Machine-learning estimates, not calculations

ML-estimated r2SCAN+rVV10 predicts that orthorhombic TiGe2 (010) deposited on CsCl-type LiTl (111) has a work of interfacial separation of 1.61 J m⁻².
ML-estimated r2SCAN+rVV10 gives hexagonal Pd2Si (0001) deposited on α-GaGeTe (0001) (remark: this method failed a lab check: work of separation) a work of interfacial separation of 0.75 J m⁻².
ML-estimated r2SCAN+rVV10 predicts that P4/mmm CuAu(001) on Fm-3m YP(100) has a work of interfacial separation of 2.24 J m⁻².
ML-estimated r2SCAN+rVV10 predicts that tetragonal Nb3B2 (100) deposited on orthorhombic CaAg (001) has a work of interfacial separation of 2.14 J m⁻².
ML-estimated r2SCAN+rVV10 predicts that TiAl (101)/fluorite-structured SrF2 (110) (remark: this method failed a lab check: a work of adhesion's change between two substrates) has a work of separation (WoS) of 0.65 J m⁻².
ML-estimated r2SCAN+rVV10 predicts that hexagonal Hf2S (10-12) deposited on cubic CoSi2 (111) has a work of interfacial separation of 3.65 J m⁻².
ML-estimated r2SCAN+rVV10 predicts that rhombohedral LaCuO3 (01-12) deposited on cubic NaCl (100) (remark: this method failed a lab check: work of separation) has a work of interfacial separation of 0.97 J m⁻².
ML-estimated r2SCAN+rVV10 gives monoclinic TaTe2 (20-1) deposited on rhombohedral Ge4As2Te7 (0001) (remark: this method failed a lab check: work of separation) a work of interfacial separation of 0.3 J m⁻².
ML-estimated r2SCAN+rVV10 gives P6/mmm MgB2(0001) on I4/mmm Th2N2Te(103) (remark: this method failed a lab check: work of separation) a work of interfacial separation of 2.37 J m⁻².
ML-estimated r2SCAN+rVV10 predicts that body-centered tetragonal In (101) deposited on zinc-blende AlSb (111)B (remark: this method failed a lab check: work of separation) has a work of interfacial separation of 0.94 J m⁻².
ML-estimated r2SCAN+rVV10 gives orthorhombic InS (100) deposited on tetragonal SrMoO4 (001) a work of interfacial separation of 0.3 J m⁻².
ML-estimated r2SCAN+rVV10 predicts that tetragonal CoSn2 (101) deposited on cuprite Cu2O (110) (remark: this method failed a lab check: work of separation) has a work of interfacial separation of 1.49 J m⁻².
ML-estimated r2SCAN+rVV10 gives rhombohedral MgCO3 (10-14) deposited on rhombohedral BaGeF6 (01-12) a work of interfacial separation of 0.77 J m⁻².
ML-estimated r2SCAN+rVV10 predicts that CsCl-type NdCd (110) deposited on hexagonal TlInS2 (10-12) (remark: this method failed a lab check: work of separation) has a work of interfacial separation of 1.79 J m⁻².
ML-estimated r2SCAN+rVV10 gives Pm-3m VRh3(100) on Fm-3m Pb(100) a work of interfacial separation of 2.62 J m⁻².
ML-estimated r2SCAN+rVV10 predicts that CuPd (110)/Ga2O3 (0001) (corundum type) (remark: this method failed a lab check: a work of adhesion's change between two substrates) has a work of separation (WoS) of 1.52 J m⁻².
ML-estimated r2SCAN+rVV10 predicts that I-42m Cu2ZnGeS4(001) on P-3m1 La2O3(01-11) has a work of interfacial separation of 0.86 J m⁻².
ML-estimated r2SCAN+rVV10 predicts that Fm-3m BaF2(111) on F-43m AlP(110) has a work of interfacial separation of 1.09 J m⁻².
ML-estimated r2SCAN+rVV10 predicts that fcc Cu (111) deposited on anti-ThCr2Si2-type La2BiO2 (101) has a work of interfacial separation of 1.55 J m⁻².
ML-estimated r2SCAN+rVV10 gives fcc Rh (111) deposited on cubic KMgF3 (100) (remark: this method failed a lab check: work of separation) a work of interfacial separation of 0.69 J m⁻².
ML-estimated r2SCAN+rVV10 predicts that cubic GaSb (110) deposited on cubic SrO (100) has a work of interfacial separation of 0.41 J m⁻².
ML-estimated r2SCAN+rVV10 predicts that P4/nmm SnO(001) on Pnma CuSbS2(001) has a work of interfacial separation of 0.37 J m⁻².
ML-estimated r2SCAN+rVV10 gives rhombohedral Zr3O (10-11) deposited on cubic Si (110) (remark: this method failed a lab check: work of separation) a work of interfacial separation of 3.56 J m⁻².
ML-estimated r2SCAN+rVV10 predicts that R-3m Bi2Te2Se(0001) on R-3m MgCN2(11-20) has a work of interfacial separation of 0.27 J m⁻².